Estimates from a network trained on simulations for materials that may not exist

We ran ML-r2SCAN on Pt<sub>8</sub>Ir<sub>3</sub>FeBa<sub>2</sub> in C2/c and found that its plasma frequency is 2.62 eV.